# A fitted model's guesses for possibly hypothetical materials (not simulated directly)

With ML-r2SCAN+rVV10, we obtain for a TiAl (101)/NaTaO<sub>3</sub> (120) stack (remark: this method failed a lab check) a work of separation of 1.51 J/m². Calculations on a V (110)/NbB (111) stack with ML-r2SCAN+rVV10 (remark: this method failed a lab check) yield a work of separation of 5.07 J/m². Calculations on Hf(0001) on Sc2O3(110) (bixbyite structure) with ML-r2SCAN+rVV10 (remark: this method failed a lab check) yield a work of separation of 1.87 J/m². Calculations on TiAl(101) on In2O3(01−12) (corundum structure) with ML-r2SCAN+rVV10 (remark: this method failed a lab check) yield a work of separation of 3.13 J/m².